Neural-network predictions for known or invented materials (not first-principles results).

Formula & Space group & Functional & Predicted E$_{gap}$ [eV] \\
\hline
Al1 Ca3 F31 O1 Zn12 & Cm & ML-r²SCAN+rVV10 & 3.51 \\